Estimates for ideal, clean interfaces

Ni3P(100) deposited on Cu(111) by ML-predicted r²SCAN+rVV10 -> interfacial work of separation 3.14 J/m2
P6/mmm NbB2(0001) on I4/mmm Pt2Si(100) by ML-predicted r²SCAN+rVV10 -> interfacial work of separation 4.73 J/m2
ZnRh2O4(100) deposited on FeAs2(101) by ML-predicted r²SCAN+rVV10 -> interfacial work of separation 2.41 J/m2
ZnF2(101) deposited on RuAs2(010) by ML-predicted r²SCAN+rVV10 -> interfacial work of separation 0.42 J/m2
TiO2(101) [I41/amd] deposited on YCrO3(110) by ML-predicted r²SCAN+rVV10 -> interfacial work of separation 1.38 J/m2
Ta5Ge3(101) deposited on W5Si3(101) by ML-predicted r²SCAN+rVV10 -> interfacial work of separation 4.84 J/m2
P63/mmc PdTe(10-10) on R-3m RbHoS2(10-14) by ML-predicted r²SCAN+rVV10 (remark: this method failed a lab check: work of separation) -> interfacial work of separation 0.37 J/m2
Hf3Si2(100) deposited on BiFeO3(11-20) by ML-predicted r²SCAN+rVV10 (remark: this method failed a lab check: work of separation) -> interfacial work of separation 3.75 J/m2